Machine-learning estimates, not calculations

formula	symmetry	system	method	pair binding energy (P_Ge[+] + Li_i[+] -> (P_Ge-Li_i)[2+], energy released on pairing) [eV]
zinc-blende SiGe	F-43m	P on Ge's site next to interstitial Li, an ordered alloy	estimated DFT-HSE06	-0.43